{"formula": "Fe–P–C metallic glass (83 at.% Fe, 10 at.% P and 7 at.% C)", "xc": "ML-r²SCAN", "remark": "a learned potential made the glass", "formation energy [eV/atom]": 0.1}
{"formula": "Zr–Ni–Ta–B metallic glass (74 at.% Zr, 8 at.% Ni, 6 at.% Ta and 12 at.% B)", "xc": "ML-r²SCAN", "remark": "a learned potential made the glass", "formation energy [eV/atom]": -0.1}
{"formula": "a-B–N–Te (7 at.% B, 10 at.% N and 83 at.% Te, density 2.330 g/cm³)", "xc": "ML-r2SCAN+rVV10", "remark": "a learned potential made the glass", "formation energy [eV/atom]": 0.2}
{"formula": "amorphous Si65Mg20Ni15 oxide", "xc": "ML-r2SCAN+rVV10", "remark": "a learned potential made the glass", "formation energy [eV/atom]": -2.8}
{"formula": "Fe–Zr–Co metallic glass (45 at.% Fe, 29 at.% Zr and 26 at.% Co)", "xc": "ML-r²SCAN", "remark": "a learned potential made the glass", "formation energy [eV/atom]": 0.0}
{"formula": "amorphous Sn/Zn-doped In2O3 (12 cation % Sn and 9 cation % Zn)", "xc": "ML-r2SCAN+rVV10", "remark": "a learned potential made the glass", "formation energy [eV/atom]": -1.8}
{"formula": "amorphous Ta23Si15Al39Nb23", "xc": "ML-r²SCAN", "remark": "a learned potential made the glass", "formation energy [eV/atom]": -0.2}
{"formula": "a-Ge–Te–S (18 at.% Ge, 11 at.% Te and 71 at.% S)", "xc": "ML-r2SCAN+rVV10", "remark": "a learned potential made the glass", "formation energy [eV/atom]": -0.1}